Estimated by a model fitted to DFT

Task: estimate the ML-r²SCAN+rVV10 result for the YAg(110)/LaPb3(110) interface.
Answer: work of separation 2.1 J m⁻²

Q: What does ML-r²SCAN+rVV10 give for RuAl(110) on GeO2(0001) (quartz structure) (remark: this method failed a lab check: a work of adhesion's change between two substrates)?
A: The work of separation is 0.6 J m⁻².

Task: estimate the ML-r²SCAN+rVV10 result for the Ni2Si(101)/Bi2Te3(0001) interface (remark: this method failed a lab check: work of separation).
Answer: work of separation 1.2 J m⁻²

Task: estimate the ML-r²SCAN+rVV10 result for Hf(0001) on ZrO2(111) (baddeleyite structure) (remark: this method failed a lab check: a work of adhesion's change between two substrates).
Answer: work of separation 2.4 J m⁻²

Task: estimate the ML-r²SCAN+rVV10 result for P6222 NbGe2(10-10) on I4/mcm Mo5Ge3(100).
Answer: work of separation 2.7 J m⁻²

Task: estimate the ML-r²SCAN+rVV10 result for Fm-3m TaN(100) on Pm-3m SrMg(110).
Answer: work of separation 1.5 J m⁻²

Task: estimate the ML-r²SCAN+rVV10 result for the ZrRu(111)/cubic BN(111)B interface (remark: this method failed a lab check: work of separation).
Answer: work of separation 4.4 J m⁻²

Task: estimate the ML-r²SCAN+rVV10 result for the Hf2Si(001)/Ta2Se3(10-1) interface.
Answer: work of separation 2.2 J m⁻²

Task: estimate the ML-r²SCAN+rVV10 result for the W2C(010)/RuO2(110) interface.
Answer: work of separation 3.8 J m⁻²

Task: estimate the ML-r²SCAN+rVV10 result for the ThNi2(10-10)/Co2AlSi2(0001) interface.
Answer: work of separation 4.6 J m⁻²

Q: What does ML-r²SCAN+rVV10 give for the CoGa3(001)/CsAu(100) interface (remark: this method failed a lab check: work of separation)?
A: The work of separation is 1.4 J m⁻².

Q: What does ML-r²SCAN+rVV10 give for the HoMg(100)/KErS2(10-11) interface (remark: this method failed a lab check: work of separation)?
A: The work of separation is 1 J m⁻².

Q: What does ML-r²SCAN+rVV10 give for the Ag2F(01-11)/BaBr2(001) interface (remark: this method failed a lab check: work of separation)?
A: The work of separation is 0.7 J m⁻².

Q: What does ML-r²SCAN+rVV10 give for the NdBO3(101)/ferroelectric orthorhombic ZrO2(100) interface?
A: The work of separation is 1.7 J m⁻².

Task: estimate the ML-r²SCAN+rVV10 result for the Dy(10-10)/Ti4O5(100) interface.
Answer: work of separation 2.8 J m⁻²

Task: estimate the ML-r²SCAN+rVV10 result for the TaN(10-10) [P-6m2]/ZrH2(101) interface.
Answer: work of separation 2.5 J m⁻²

Task: estimate the ML-r²SCAN+rVV10 result for Fm-3m Ir(111) on Fm-3m Au(110).
Answer: work of separation 3.1 J m⁻²

Task: estimate the ML-r²SCAN+rVV10 result for P-3m1 Li2CeP2(10-11) on Fm-3m RbF(100).
Answer: work of separation 0.5 J m⁻²

Q: What does ML-r²SCAN+rVV10 give for the Ni3N(10-11)/RbTmO2(0001) interface (remark: this method failed a lab check: work of separation)?
A: The work of separation is 0.6 J m⁻².

Task: estimate the ML-r²SCAN+rVV10 result for the CoAl(100)/GaO2H(100) interface (remark: this method failed a lab check: work of separation).
Answer: work of separation 1.4 J m⁻²

Q: What does ML-r²SCAN+rVV10 give for the Ta(111)/Cs2GeF6(111) interface (remark: this method failed a lab check: work of separation)?
A: The work of separation is 0.8 J m⁻².

Q: What does ML-r²SCAN+rVV10 give for the YCu5(11-21)/Sn(110) interface?
A: The work of separation is 2.4 J m⁻².

Q: What does ML-r²SCAN+rVV10 give for the TaN(10-11) [P-62m]/SnO(001) interface (remark: this method failed a lab check: work of separation)?
A: The work of separation is 0.9 J m⁻².

Task: estimate the ML-r²SCAN+rVV10 result for the CuS(0001)/Ir2Si(100) interface.
Answer: work of separation 2.5 J m⁻²